# Machine-learning estimates for real and hypothetical materials (not calculations)

a-Ge0.05Si0.24S0.71 was studied in ML-r2SCAN with HSE06's shift (remark: a learned potential made the glass; this method failed a lab check), where its estimated Tauc gap equals 2.82 eV.
a-Mg0.53Hf0.42Ta0.05O1.495 was studied in ML-r2SCAN with HSE06's shift (remark: a learned potential made the glass; this method failed a lab check), where its estimated Tauc gap equals 5.36 eV.
a-Al0.57La0.27Pb0.16O1.42 was studied in ML-r2SCAN with HSE06's shift (remark: a learned potential made the glass; this method failed a lab check), where its estimated Tauc gap equals 4.07 eV.
amorphous Y55La22Al14B9 oxide was studied in ML-r2SCAN with HSE06's shift (remark: a learned potential made the glass; this method failed a lab check), where its estimated Tauc gap equals 5.46 eV.
a-In0.08Te0.83Se0.09 was studied in ML-r2SCAN with HSE06's shift (remark: a learned potential made the glass; this method failed a lab check), where its estimated Tauc gap equals 0.56 eV.
Within ML-r2SCAN with HSE06's shift, a-Ba0.23Sn0.1Te0.62Se0.05 (remark: a learned potential made the glass; this method failed a lab check) is found to have an estimated Tauc gap of 1.02 eV.
amorphous Hf59Y24Si17 oxide was studied in ML-r2SCAN with HSE06's shift (remark: a learned potential made the glass; this method failed a lab check), where its estimated Tauc gap equals 5.67 eV.
a-Zn0.59Bi0.21W0.2O1.505 was studied in ML-r2SCAN with HSE06's shift (remark: a learned potential made the glass; this method failed a lab check), where its estimated Tauc gap equals 3.57 eV.
Within ML-r2SCAN with HSE06's shift, a-Si0.82Al0.11K0.07O1.84 (remark: a learned potential made the glass; this method failed a lab check) is found to have an estimated Tauc gap of 7.20 eV.
Within ML-r2SCAN with HSE06's shift, amorphous Si71Ti19B10 oxide (remark: a learned potential made the glass; this method failed a lab check) is found to have an estimated Tauc gap of 5.01 eV.
Within ML-r2SCAN with HSE06's shift, a-ZrHfSiOxNy (Zr:Hf:Si = 45:28:27, O:N = 92:8) (remark: a learned potential made the glass; this method failed a lab check) is found to have an estimated Tauc gap of 4.51 eV.
amorphous Si82Na9K9 oxide was studied in ML-r2SCAN with HSE06's shift (remark: a learned potential made the glass; this method failed a lab check), where its estimated Tauc gap equals 6.80 eV.
a-SiWOxNy (Si:W = 95:5, O:N = 38:62) was studied in ML-r2SCAN with HSE06's shift (remark: a learned potential made the glass; this method failed a lab check), where its estimated Tauc gap equals 4.02 eV.
amorphous Si77Ca23 oxynitride with 22% N was studied in ML-r2SCAN with HSE06's shift (remark: a learned potential made the glass; this method failed a lab check), where its estimated Tauc gap equals 5.69 eV.
a-SiHfOxNy (Si:Hf = 60:40, O:N = 56:44) was studied in ML-r2SCAN with HSE06's shift (remark: a learned potential made the glass; this method failed a lab check), where its estimated Tauc gap equals 4.09 eV.
Within ML-r2SCAN with HSE06's shift, a-Zn0.13Te0.05Se0.82 (remark: a learned potential made the glass; this method failed a lab check) is found to have an estimated Tauc gap of 1.25 eV.
amorphous Hf82Mg18 oxynitride with 15% N was studied in ML-r2SCAN with HSE06's shift (remark: a learned potential made the glass; this method failed a lab check), where its estimated Tauc gap equals 4.20 eV.
a-Sr0.72K0.2B0.08O0.94 was studied in ML-r2SCAN with HSE06's shift (remark: a learned potential made the glass; this method failed a lab check), where its estimated Tauc gap equals 3.57 eV.
Within ML-r2SCAN with HSE06's shift, a-Sc0.32Ga0.07Te0.48Se0.13 (remark: a learned potential made the glass; this method failed a lab check) is found to have an estimated Tauc gap of 1.44 eV.
a-Al0.58Zr0.35Nb0.07O1.745 was studied in ML-r2SCAN with HSE06's shift (remark: a learned potential made the glass; this method failed a lab check), where its estimated Tauc gap equals 4.68 eV.
amorphous Hf60Al22Zr12Zn6 oxide was studied in ML-r2SCAN with HSE06's shift (remark: a learned potential made the glass; this method failed a lab check), where its estimated Tauc gap equals 5.42 eV.
amorphous Hf51Si28Ga14Al7 oxide was studied in ML-r2SCAN with HSE06's shift (remark: a learned potential made the glass; this method failed a lab check), where its estimated Tauc gap equals 5.70 eV.
Within ML-r2SCAN with HSE06's shift, a-Zn0.38As0.62 (remark: a learned potential made the glass; this method failed a lab check) is found to have an estimated Tauc gap of 1.24 eV.
Within ML-r2SCAN with HSE06's shift, a-Ag0.48Se0.37S0.15 (remark: a learned potential made the glass; this method failed a lab check) is found to have an estimated Tauc gap of 0.98 eV.
amorphous Si22Mg29La27S22 was studied in ML-r2SCAN with HSE06's shift (remark: a learned potential made the glass; this method failed a lab check), where its estimated Tauc gap equals 2.23 eV.
amorphous Al78Si12Lu10 oxynitride with 21% N was studied in ML-r2SCAN with HSE06's shift (remark: a learned potential made the glass; this method failed a lab check), where its estimated Tauc gap equals 4.98 eV.
Within ML-r2SCAN with HSE06's shift, amorphous Te89Cu11 oxide (remark: a learned potential made the glass; this method failed a lab check) is found to have an estimated Tauc gap of 3.46 eV.
amorphous Sb52Ga28Zr20 oxide was studied in ML-r2SCAN with HSE06's shift (remark: a learned potential made the glass; this method failed a lab check), where its estimated Tauc gap equals 3.44 eV.
a-Ta0.82Al0.11Si0.07O2.355 was studied in ML-r2SCAN with HSE06's shift (remark: a learned potential made the glass; this method failed a lab check), where its estimated Tauc gap equals 4.76 eV.
amorphous Si45B31Al24 oxynitride with 22% N was studied in ML-r2SCAN with HSE06's shift (remark: a learned potential made the glass; this method failed a lab check), where its estimated Tauc gap equals 5.77 eV.
Within ML-r2SCAN with HSE06's shift, a-Ti0.65Zr0.26Al0.09O1.955 (remark: a learned potential made the glass; this method failed a lab check) is found to have an estimated Tauc gap of 4.14 eV.
a-Al0.55In0.45O1.5 was studied in ML-r2SCAN with HSE06's shift (remark: a learned potential made the glass; this method failed a lab check), where its estimated Tauc gap equals 3.22 eV.